{"compound": "Nb9Cu6Pb6O", "space_group": "No. 71", "method": "ML-r2SCAN+U", "shear modulus G [GPa]": 28}
{"compound": "Hf4Zr3N", "space_group": "P63/m", "method": "ML-DFT-r2SCAN", "shear modulus G [GPa]": 60}
{"compound": "PtCo2", "space_group": "P-3m1", "method": "ML-r2SCAN+rVV10", "shear modulus G [GPa]": 106}
{"compound": "La7In3N2", "space_group": "No. 65", "method": "ML-r2SCAN+rVV10", "shear modulus G [GPa]": 33}